All values below are estimates from a machine-learned model of what the named method would give, not calculations or measurements. Some random noise has been added.

Question: For an interstitial aluminum atom placed at the Ca-on-Si (111) interface (remark: an idealized interface), what is the segregation energy per atom (most stable interface position minus a position inside the semiconductor) in ML-r2SCAN? Answer: -3.1 eV.
For a system consisting of the V3Ge (relaxed from COD 1538974)/Si (111) heterointerface hosting a substitutional gallium atom (remark: an idealized interface), the ML-r2SCAN segregation energy (energy change on moving the dopant from inside the semiconductor to its most stable interface site) is -1.11 eV.
This section concerns an extra scandium atom between lattice sites sitting between the Ta2AlC (MAX phase) film and the Si (001) surface (remark: an idealized interface), whose segregation energy per atom (most stable interface position minus a position inside the semiconductor) in ML-r2SCAN is about -1.80 eV.
Note on the Pt_i defect at the boundary between SiGe (001) and a film of GdSi (remark: an idealized interface): segregation energy (energy change on moving the dopant from inside the semiconductor to its most stable interface site) with ML-r2SCAN is -4.1 eV.
The ML-r2SCAN prediction for the segregation energy (final minus initial energy as the dopant leaves the semiconductor interior for the best interface site) of one scandium atom in an interstitial position located at the Si (110)/Mg boundary (remark: an idealized interface) is -1.6 eV.
ML-r2SCAN predicts the interfacial segregation energy (energy at the preferred interface site, taking the semiconductor interior as zero) for an interstitial molybdenum atom at the interface of ZrAs on Si (111) (remark: an idealized interface) to be -1.1 eV.
Density functional theory with ML-r2SCAN puts the segregation energy (final minus initial energy as the dopant leaves the semiconductor interior for the best interface site) for antimony on a host lattice site placed at the Cd-on-Si (001) interface (remark: an idealized interface) at -1.2 eV.
Applied to interstitial iron at the interface that Si (001) forms with Y2Au (remark: an idealized interface), ML-r2SCAN gives the solute segregation energy (energy with the dopant at its preferred interface site less that with it in the semiconductor) as -2.03 eV.
The bulk-to-interface transfer energy (dopant energy at the best interface site minus that in the semiconductor) for an interstitial fluorine atom at the interface of Mo2B on Ge (111) (remark: an idealized interface), according to ML-r2SCAN, is -1.6 eV.
The ML-r2SCAN segregation energy (final minus initial energy as the dopant leaves the semiconductor interior for the best interface site) for the Sn_Si substitutional defect sitting between the Y2Au film and the Si (001) surface (remark: an idealized interface) is -0.8 eV.
